However they are worded, all statements below give machine-learned estimates of the named method's results, not calculations or measurements. Some random noise has been added.

Density functional theory with ML-estimated DFT-r2SCAN puts the relaxed separation work for a layer of Ni(111) on a substrate of LaInO3(100) (orthorhombic perovskite type) with 10.6 sulfur atoms per square nanometre sandwiched between them (remark: not checked against measurements) at about 0.0 J/m².
[ML-estimated DFT-HSE06] The total vacancy-dopant binding energy for the dopant-decorated vacancy BiBeV in diamond-cubic Ge (Fd-3m) (remark: all defects neutral) is 2.4 eV.
The table lists the ML-estimated DFT-HSE06 E_b (neutral pair from neutral constituents, isolated defects minus complex) for cobalt on a lattice site next to an interstitial cobalt atom in diamond-cubic germanium (Fd-3m, cubic) as about 1.7 eV.
The binding energy (positive if they attract) (between neutral defects) for a palladium interstitial defect adjacent to carbon incorporated on the gallium sublattice in gallium phosphide, according to ML-estimated DFT-HSE06, is about 1.8 eV.
The binding energy (positive if they attract) (between neutral defects) for a nearest-neighbor Cr(Ge)–V(Ge) pair in zinc blende Si0.5Ge0.5 (atomically ordered alloy), according to ML-estimated DFT-HSE06, is 1.9 eV.
Method: ML-estimated DFT-r2SCAN; property: relaxed work of adhesion; structure: the Mo(110)/Ga2O3(100) (β-gallia structure) interface after the addition of boron at 0.40 monolayer coverage (remark: not checked against measurements); value: 1.0 J/m².
Next is the complex formed by a Re dopant on a Ti site and a S dopant on an O site in rutile titanium(IV) oxide (P4₂/mnm), where ML-estimated DFT-HSE06 puts the binding energy of the complex (positive = bound) for neutral pair from neutral constituents at 1.1 eV.
Q: What is the ML-estimated DFT-r2SCAN interfacial segregation energy for the Bi_Si substitutional defect at the interface between a-Y0.8Al0.2O1.5 and Si(001) (remark: an idealized interface; a learned potential made the glass)? A: -0.4 eV.
The association energy (neutral defects, energy released on pairing) obtained with ML-estimated DFT-HSE06 for the complex formed by a W substitutional on Si and a Ta interstitial in zinc-blende SiGe (long-range-ordered alloy) is 2.3 eV.
Next is arsenic on the Si sublattice at an interface site in the IrSi/Si(110) stack (remark: an idealized interface), where ML-estimated DFT-r2SCAN puts the interfacial segregation energy at -0.5 eV.
Evaluating the pair binding energy (neutral defects, energy released on pairing) for a vanadium-on-Si substitution next to an In-on-Ge substitution in zinc blende GeSi (an ordered alloy) with ML-estimated DFT-HSE06 gives about 1.0 eV.
For a F-for-Ge substitution next to a Bi-for-Si substitution (F_Ge–Bi_Si) in zinc-blende Si0.5Ge0.5 (ordered alloy), ML-estimated DFT-HSE06 gives the E_b (positive if bound) for neutral defects as 1.5 eV.
For one hydrogen atom in an interstitial position attached to a vacancy with two Ga on neighbouring lattice sites in diamond cubic Si, the ML-estimated DFT-HSE06 capture energy (drop in energy on adding one neutral interstitial to the neutral cluster) is 2.2 eV.
As for Ni(111) on N-terminated Ta2N(11-21) (ε-Fe2N type) with nitrogen at a dose of 7.8e14 cm^-2 between them (remark: this method has passed no lab check, and failed one on pairs that react), the relaxed separation work with ML-estimated r²SCAN+rVV10 comes out at about 1.5 J/m².
Next is a defect pair of a substitutional C impurity and a substitutional Cd impurity (C(Si)–Cd(Si)) in Si-I, where ML-estimated DFT-HSE06 puts the E_bind (neutral defects, energy released on pairing) at 1.1 eV.
In the case of a substitutional tungsten atom next to cobalt in an interstitial position in germanium, the binding energy for neutral defects (energy cost of separating the pair) from ML-estimated DFT-HSE06 is 1.8 eV.
